Surrogate-model predictions

V₆Si₅ (110)/WSi₂ (001) interface
functional: ML-predicted r²SCAN+rVV10
W_sep: 3.6 J m⁻²

Pt (111)/LiO (0001) interface
functional: ML-predicted r²SCAN+rVV10
remark: this method failed a lab check: work of separation
W_sep: 1.16 J m⁻²

Ag₂SO₄ (011)/ZnGeAs₂ (110) interface
functional: ML-predicted r²SCAN+rVV10
W_sep: 1.06 J m⁻²

NiS (022̄1)/CoAl (111) interface
functional: ML-predicted r²SCAN+rVV10
W_sep: 3.28 J m⁻²

MoSi₂ (110)/MnIr (112) interface
functional: ML-predicted r²SCAN+rVV10
W_sep: 4.01 J m⁻²

CaP (101̄0)/Sm₂O₂S (011̄1) interface
functional: ML-predicted r²SCAN+rVV10
W_sep: 0.96 J m⁻²

LaH₂ (111)/Ti₅Se₄ (110) interface
functional: ML-predicted r²SCAN+rVV10
W_sep: 1.13 J m⁻²

Ir (001) bonded to Y₂Si₂O₇ (110)
functional: ML-predicted r²SCAN+rVV10
remark: this method failed a lab check: a work of adhesion's change between two substrates
W_sep: 1.43 J m⁻²

ErMg (100)/K (110) interface
functional: ML-predicted r²SCAN+rVV10
W_sep: 0.72 J m⁻²

TiRu (100)/Zr₉S₂ (001) interface
functional: ML-predicted r²SCAN+rVV10
W_sep: 5.28 J m⁻²

P63/mmc TiSe(10-10) on Pna21 LiB3O5(100)
functional: ML-predicted r²SCAN+rVV10
remark: this method failed a lab check: work of separation
W_sep: 0.56 J m⁻²

I4/mmm TiGa3(001) on Fm-3m PtIn2(110)
functional: ML-predicted r²SCAN+rVV10
W_sep: 2.25 J m⁻²

Ru (0001) bonded to W₂C (111)
functional: ML-predicted r²SCAN+rVV10
remark: this method has passed no lab check, and failed one on pairs that react
W_sep: 4.53 J m⁻²

MgAl₂O₄ (111)/SrZnO₂ (001) interface
functional: ML-predicted r²SCAN+rVV10
W_sep: 2.36 J m⁻²

LiAlGe (110)/Cs₂ZrCl₆ (110) interface
functional: ML-predicted r²SCAN+rVV10
W_sep: 0.27 J m⁻²

Zr₅Al₃C (101̄0)/Zr₃Te (110) interface
functional: ML-predicted r²SCAN+rVV10
W_sep: 3.49 J m⁻²